Q: What does ML-r²SCAN+rVV10 give for a cubic Cs2PbBr6(100) slab in Fm-3m, no. 225?
A: The γ_surf is 0.2 J/m².

Q: What does ML-r²SCAN with HSE06 band edges give for Sb on Sn's site in SnNb2O6 in C2/c (remark: further charges may be stable)?
A: The (-/0) thermodynamic transition level above the valence band edge is 2.4 eV.

Task: estimate the ML-r2SCAN result for Sc3Cu4 in R-3.
Answer: resistivity ρ at 300 K 52 uOhm cm

Task: estimate the ML model of a dielectric-dependent hybrid+SOC result for the PbTiO3/BaxPb1−xHfO3 (x = 0.5) interface on BaSn0.5Ge0.5O3(001) (remark: this method failed a lab check).
Answer: conduction band lineup (Ba0.5Pb0.5HfO3 measured from PbTiO3) 1.2 eV

Q: What does ML-HSE06 give for a tetragonal Cd2OTe(001) slab in I-42d, no. 122 (from the bulk band edges)?
A: The E_vac − E_VBM is 5.5 eV.

Task: estimate the ML-r²SCAN+rVV10 result for Ru(10-11)/MoSSe monolayer (S side down).
Answer: work of adhesion W_adh for rigid separation 1.8 J/m²

Q: What does ML-r2SCAN give for Ni3Ta2S8 in C222?
A: The B_0 is 35 GPa.

Q: What does ML-r²SCAN+D4 give for hexagonal ordered GaS0.5Se0.5 in P63mc, no. 186?
A: The estimated VBM–CBM gap is 1.7 eV.

Q: What does ML-r2SCAN give for a film of Co on AlN(000-1)?
A: The interface energy E_int is 3.3 J/m².

Q: What does ML-r²SCAN+rVV10 give for PbSe(110) with a NiB(010) overlayer, lattice match 2 (remark: this method failed a lab check)?
A: The work of separation is 1.0 J/m².

Task: estimate the ML-r2SCAN result for cubic ordered Cu3Ta0.5Nb0.5Se4 in F-43m, no. 216 (temperature: 300).
Answer: mean κ_lat at 300 K with no phonon–isotope scattering (r2SCAN phonon BTE) 5 W/(m K)

Q: What does ML-r²SCAN+U give for NiMoO3(TeO4) in P21?
A: The B_0 is 71 GPa.

Task: estimate the ML-r²SCAN+rVV10 result for Rh(111) on MgF2(100) (remark: this method failed a lab check).
Answer: work of separation 0.4 J/m²

Q: What does ML-r2SCAN give for a film of AuGa2 on BP(001)?
A: The interface energy E_int is 0.9 J/m².

Task: estimate the ML-r2SCAN result for trigonal Sr8GeP4 in P312, no. 149.
Answer: estimated VBM–CBM gap 0.5 eV

Q: What does ML-r2SCAN give for cubic NdHo2P3 in Fm-3m, no. 225?
A: The modulus of rigidity (G) is 62 GPa.

Task: estimate the ML-r2SCAN result for a monoclinic Ta6Os(31-1) slab in C2/m, no. 12.
Answer: vacuum work function 4.7 eV

Q: What does ML-r2SCAN give for an orthorhombic AlGeAs(021) slab in Imm2, no. 44?
A: The γ_surf is 1.0 J/m².

Q: What does ML-r²SCAN+rVV10 give for monoclinic In6Sb2TeSe10 in P2/c, no. 13?
A: The B_0 is 37 GPa.

Task: estimate the ML-HSE06 with spin-orbit coupling where it matters, averaged at 300 K, over all directions result for monoclinic AgMgAlSe3 in Cm, no. 8.
Answer: average hole effective mass (HSE06) 0.9 mₑ

Task: estimate the ML-HSE06 result for Mg_Y in cubic yttrium(III) nitride in Fm-3m, no. 225 (remark: further charges may be stable).
Answer: (-/0) thermodynamic transition level above the valence band edge 0.0 eV

Q: What does ML-r²SCAN+rVV10 give for tetragonal SiHN2 in I4/m, no. 87?
A: The modulus of rigidity (G) is 39 GPa.

Q: What does ML-r2SCAN give for Cr3Zr deposited on ZrO2 (remark: a learned potential made the glass)?
A: The work of adhesion W_ad for rigid separation is 3.6 J/m².

Q: What does ML-r²SCAN+rVV10 give for monoclinic Si7BS7NO32 in C2/m, no. 12?
A: The m_e* is 7 mₑ.

Q: What does an ML model of the study of a defect (r²SCAN, against HSE06's band edges) give for Fe_Rb in orthorhombic Rb3RuH7 in Fmm2, no. 42 (remark: further charges may be stable)?
A: The defect formation enthalpy at mid-gap E_F under the growth conditions most favourable to the defect is 2.9 eV.

Task: estimate the ML-GW (G₀W₀@r²SCAN) result for monoclinic Mg3Be7SeS9 in Cc, no. 9.
Answer: estimated VBM–CBM gap 5.2 eV

Task: estimate the ML-r2SCAN result for tetragonal MgCuAl2 in P4/mmm, no. 123.
Answer: estimated VBM–CBM gap 0.0 eV

Q: What does ML-HSE06+SOC give for the InxGa1−xP (x = 0.4375)/Si1−xGex (x = 0.84375) interface on Ge0.9Sn0.1(001) (remark: this method failed a lab check)?
A: The valence band lineup (In0.4375Ga0.5625P measured from Si0.15625Ge0.84375) is -0.8 eV.

Task: estimate the ML-r2SCAN result for an orthorhombic Fe6Al2B(210) slab in Pnnm, no. 58.
Answer: vacuum work function 4.6 eV

Q: What does ML-r²SCAN+U give for a monoclinic Ag3Cu8AuO6(20-3) slab in C2/m, no. 12?
A: The E_vac − E_VBM is 5.6 eV.

Task: estimate the ML-r²SCAN with HSE06's shift result for amorphous As74Na14Li12 oxide (remark: a learned potential made the glass; this method failed a lab check).
Answer: estimated Tauc bandgap E_g 4.2 eV

Q: What does ML-r2SCAN give for a dilute solid solution of titanium in hexagonal zirconium in P6/mmm, no. 191?
A: The heat of solution with respect to the pure elemental solute is 0.3 eV.